Rough figures, taken from calculations and perturbed at random

approximate HSE06 predicts that the Al_Hf-Sc_Hf complex in polar orthorhombic HfO2 (space group Pca21) (remark: the host may rearrange around Al_Hf–Sc_Hf(0); the host may rearrange around Al_Hf(+1); the host may rearrange around Sc_Hf(+1)) has a binding energy with the Fermi level at the host's own trapped hole's level of 0.61 eV.